Estimates for ideal, clean interfaces

| Compound | Theory | Remark | Result |
|---|---|---|---|
| Pm-3m SrHg(100) on Pm-3m ScRh3(111) | surrogate r2SCAN+rVV10 | - | interface separation energy 2.33 J/m2 |
| tetragonal molybdenum dioxide (100) on top of copper dialuminide (211) | surrogate r2SCAN+rVV10 | - | interface separation energy 1.65 J/m2 |
| cobalt disilicide (110) on top of potassium oxide (110) | surrogate r2SCAN+rVV10 | this method failed a lab check: work of separation | interface separation energy 1.17 J/m2 |
| P63/mmc NiAs(10-11) on P4/nmm PbBrF(001) | surrogate r2SCAN+rVV10 | this method failed a lab check: work of separation | interface separation energy 0.55 J/m2 |
| BaAgSb(0001) on top of ferric oxide (0001) | surrogate r2SCAN+rVV10 | - | interface separation energy 1.5 J/m2 |
| zirconium disilicide (010) on top of silicon carbide (110) (F-43m) | surrogate r2SCAN+rVV10 | this method failed a lab check: work of separation | interface separation energy 2.94 J/m2 |
| monoclinic HZO(001) [ferroelectric hafnia (100)] on top of potassium fluoride (100) | surrogate r2SCAN+rVV10 | - | interface separation energy 0.82 J/m2 |
| niobium gallium carbide (0001) on top of IrGe(101) | surrogate r2SCAN+rVV10 | - | interface separation energy 4.73 J/m2 |
| zirconium monotelluride (10-11) on top of gallium antimonide (110) | surrogate r2SCAN+rVV10 | this method failed a lab check: work of separation | interface separation energy 1.56 J/m2 |
| Pm-3n V3Sb(100) on P63/mmc Cr2AlC(0001) | surrogate r2SCAN+rVV10 | - | interface separation energy 4.52 J/m2 |
| Li-terminated lithium aluminate (101) with a scandium(0001) overlayer | surrogate r2SCAN+rVV10 | this method failed a lab check: a work of adhesion's change between two substrates | work of interfacial separation per unit area 1.26 J/m2 |
| P63/mmc Nb2AlC(0001) on P-3m1 PtSe2(0001) | surrogate r2SCAN+rVV10 | - | interface separation energy 2.63 J/m2 |
| magnesium antimonide (0001) on top of copper tungsten sulfide (001) | surrogate r2SCAN+rVV10 | - | interface separation energy 0.56 J/m2 |
| scandium diboride (10-11) on top of FeCo(110) | surrogate r2SCAN+rVV10 | - | interface separation energy 4.1 J/m2 |
| titanium trialuminide (001) on top of titanium monoboride (001) | surrogate r2SCAN+rVV10 | - | interface separation energy 3.89 J/m2 |
| BaNbO₃(100) on top of copper(111) | surrogate r2SCAN+rVV10 | - | interface separation energy 1.44 J/m2 |